- K14Na2Te8S21O3 (P-4, No. 81): ML-HSE06 hybrid DFT predicted band-gap energy 2.65 eV
- Ca2Hf7S8O8 (P-31c, No. 163): ML-r2SCAN meta-GGA average electron effective mass 1.03 m_0
- amorphous Ga40Si21Ag5W34: ML-r2SCAN meta-GGA (remark: a learned potential made the glass) ε_s 18.7
- Ag2MoS4 (P-42m, No. 111), Gd on the Ag site: ML-r2SCAN+rVV10 with HSE06 band edges (remark: further charges may be stable; 4f levels left out) (1−/0) defect level above the top of the valence band 1.60 eV
- LaReO4(CO3) (Iba2, No. 45): ML-r2SCAN+rVV10 m_h 10.9 m_0
- NaLuAs2P3Se11 (Pmm2, No. 25): ML-HSE06 hybrid DFT predicted band-gap energy 1.38 eV
- YNiRuP2 (I-4m2, No. 119): ML-r2SCAN meta-GGA enthalpy of formation -1.06 eV per atom
- Dy2CoFe4 (Pnma): ML-r2SCAN meta-GGA (remark: 4f levels left out) predicted band-gap energy 0.00 eV
- LiAl2Ti2TaO10 (Amm2, No. 38): ML-r2SCAN meta-GGA static dielectric constant κ 17.9
- V2GeSe5 (Fddd, No. 70), (311) face, from the bulk band edges: ML-r2SCAN+U valence band maximum below the vacuum level 5.41 eV
- amorphous 70.9Ta2O5–29.1SiO2 (mol%): ML-r2SCAN+rVV10 (remark: a learned potential made the glass) ΔE_form -3.01 eV per atom
- Zn(0001)/B-terminated W2B(001) (CuAl2 type): ML-r2SCAN+rVV10 (remark: this method failed a lab check) interfacial work of separation 1.98 J/m2
- Ti solute in Co at 750 K: ML-r2SCAN meta-GGA intergranular segregation free energy -0.35 eV
- Mo2C(101)/ZrSi(001) junction, fit 2: ML-r2SCAN+rVV10 (remark: this method failed a lab check) interfacial work of separation 3.91 J/m2
- amorphous 81ZrO2–19WO3 (mol%): ML-r2SCAN+rVV10 (remark: a learned potential made the glass) mass per unit volume 5.78 g/cm³
- Ba5Sr2Ca5 (C2/m): ML-r2SCAN meta-GGA enthalpy of formation 0.03 eV per atom
- K3MnO3 (P-3m1, No. 164): ML-r2SCAN meta-GGA average electron effective mass 6.1 m_0
- 1L WSSe (Se side down) on a NiSi2(110) electrode: ML-r2SCAN+rVV10 with HSE06 band edges (remark: this method failed a lab check) n-type Schottky barrier height 1.45 eV
- TlBi2CuS4 (I4/mmm, No. 139), N on the S site: ML-DD-RSH-CAM (remark: further charges may be stable) (1−/0) defect level above the top of the valence band 0.11 eV
- K2Be2ReH13 (P-62m): ML-r2SCAN meta-GGA bulk modulus B 17.8 GPa
- InGaAs (75% In)/AlGaSb (68.75% Al) interface (substrate: InAs0.3125P0.6875(001)): ML-HSE06+SOC (remark: this method failed a lab check) band offset CBM(Al0.6875Ga0.3125Sb) − CBM(In0.75Ga0.25As) 1.11 eV
- InGaSb (18.75% In)/AlGaSb (12.5% Al) interface (substrate: GaSb(001)): ML-HSE06+SOC (remark: this method failed a lab check) band offset CBM(Al0.125Ga0.875Sb) − CBM(In0.1875Ga0.8125Sb) 0.17 eV
- SnGeTe2 (P21/c, No. 14): ML-r2SCAN+rVV10 enthalpy of formation -0.13 eV per atom
- Ti3CrSi3Mo (Amm2): ML-r2SCAN meta-GGA ρ(300 K) 84 μΩ-cm
- Ba5Zr2N6 (P212121, No. 19): ML-r2SCAN meta-GGA m_h 7.8 m_0
- Zr3Ti8Ru4Rh7 (P4/mmm, No. 123): ML-r2SCAN meta-GGA bulk modulus B 201 GPa
- I4/mcm RbN3(001) on I-42d ZnSiAs2(100): ML-r2SCAN+rVV10 with HSE06 band edges band offset VBM(RbN3) − VBM(ZnSiAs2) -1.82 eV
- LiMg2GaTe4 (I-42m, No. 121), diffusion of interstitial Ga, ion charge: 1, path: the easiest: ML-HSE06 on a learned potential's paths E_m 0.75 eV
- LuFe2Si2 (Pbcm, No. 57): ML-r2SCAN meta-GGA (remark: without LO-TO splitting) top zone-centre optical mode 441 cm-1
- Pd(111)/SiC(11−20) (4H structure): ML-r2SCAN+rVV10 with HSE06 band edges n-type Schottky barrier height 1.77 eV
- Be4P6N12S (I-43m, No. 217), vacancy on the S sublattice: ML-HSE06 hybrid DFT (remark: further charges may be stable) (1−/0) defect level above the top of the valence band 5.40 eV
- Pt2Zn2Bi (Immm, No. 71): ML-r2SCAN+rVV10 ħω_p 6.11 eV